Rough figures, taken from calculations and perturbed at random

| Crystal | Case | Theory | Remark | Result |
|---|---|---|---|---|
| zinc blende GaAs | copper–silicon complex (Cu_Ga–Si_As) | approximate HSE06 | Cu_Ga–Si_As can rearrange into a lower defect | trap depth E_c − E_t (−/2−) 1.09 eV |
| α-quartz SiO₂ | gallium–germanium complex (Ga_Si–Ge_Si) | approximate HSE06 | - | trap depth E_c − E_t (0/−) 6.51 eV |